Values estimated by a neural network

ML-r2SCAN+rVV10 with HSE06 band edges predicts that a Mg monovacancy in Mg4Se3S (space group P6_3/mmc) (optimal growth conditions for forming the defect) (remark: further charges may be stable) has a defect formation energy E^f for a mid-gap Fermi level of 0.6 eV.

ML-r2SCAN with HSE06 band edges predicts that a NbPd/ZnO(000-1) Schottky junction (remark: this method failed a lab check) has an n-SBH of 0.2 eV.

ML-r2SCAN+rVV10 with HSE06 band edges predicts that 1L-antimonene supported on Co(10-10) (remark: this method failed a lab check) has an n-SBH of 0.9 eV.

ML-r2SCAN+rVV10 with HSE06 band edges gives Cu3Au(111) on a bixbyite-structured In2O3(110) substrate an n-SBH of 0.1 eV.

ML-r2SCAN with HSE06 band edges predicts that a Ho/ZnO(0001) Schottky junction (remark: this method failed a lab check; 4f levels left out) has an n-SBH of 0.1 eV.

ML-r2SCAN+rVV10 predicts that La4Am4InCo2SnSb2 (space group C2) has a shear modulus of elasticity of 29 GPa.

ML-r2SCAN+rVV10 gives the (11-1) face of HfI3F (space group C2/m) an IP of 6.5 eV.

ML-r2SCAN predicts that melt-quenched amorphous ScSi (atomic ratio Sc:Si = 52:48, density 2.815 g/cm³) (remark: a learned potential made the glass) has a static k value of 18.

ML-r2SCAN+rVV10 with HSE06 band edges predicts that 1L-α-In2Se3 (tetrahedral In down) supported on Bi(0001) (remark: this method failed a lab check) has an n-SBH of 0.3 eV.

ML-r2SCAN predicts that a neutral Ir vacancy in Ba2Ir (space group Fm-3m) (Ir-rich) has an E_f of -0.2 eV.

ML-r2SCAN gives the (150) face of tantalum tungsten oxide TaWO4 (space group C2/m) (from the bulk band edges) an IP of 5.0 eV.

ML-r2SCAN, quasi-harmonic to first order predicts that the La-Rh-Ag-Ga compound LaRhAgGa2 (space group P4/nmm) has a r2SCAN-calculated average linear thermal expansivity at T = 300 K of 13 ppm/K.

ML-r2SCAN+rVV10 gives Na2Nb3B14P3 (space group P4_2/mmc) a B0 of 123 GPa.

ML-r2SCAN gives the (21-31) surface of Ba3Sc4O9 (space group R-3c) (from the bulk band edges) an IP of 4.4 eV.

ML-r2SCAN, quasi-harmonic to first order gives the strontium aluminum selenide SrAl4Se8 (space group C2) a r2SCAN-calculated average linear thermal expansivity at T = 300 K of 13 ppm/K.

ML-r2SCAN gives a TiZn2/BAs(001) Schottky junction an energy per unit interface area of 0.8 J/m².

ML-r2SCAN predicts that melt-quenched amorphous Si23.3La6.7Y5.3O64.7 (remark: a learned potential made the glass) has an estimated Eg including tail states of 4.6 eV.

ML-r2SCAN+rVV10 with HSE06 band edges predicts that P4mm BaTiO3(100) with a Pm-3m YMg(100) overlayer (remark: this method failed a lab check) has an n-SBH of 0.1 eV.

ML-r2SCAN, quasi-harmonic to first order predicts that the Ta-Ni-Al compound TaNiAl (space group F-43m) has a r2SCAN-calculated average linear thermal expansivity at T = 300 K of 6 ppm/K.

ML-r2SCAN+rVV10 predicts that the (010) face of FrFeTe10P (space group Cmm2) has an IP of 4.2 eV.

an ML model of a dielectric-dependent hybrid with spin–orbit coupling gives the LaAl0.75Ga0.25O3–AgTa0.5Sb0.5O3 heterointerface, (001) orientation, at the in-plane lattice constant of Ba0.5Sr0.5TiO3 (remark: this method failed a lab check) a VBO (LaAl0.75Ga0.25O3 − AgTa0.5Sb0.5O3) of -0.3 eV.

ML-r2SCAN gives a dilute Co impurity in bcc tungsten a solution enthalpy referenced to the pure solute element of 1.2 eV.

ML-HSE06 predicts that Cu2BeSiTe4 (space group Pc) has an estimated band-gap energy of 1.4 eV.

ML-r2SCAN+U gives NaCa6O6(O2) (space group P2_1/c) an estimated band-gap energy of 0.1 eV.